- layered perovskite rubidium lanthanum tantalate: ML-r2SCAN electron effective mass m* 0.53 m₀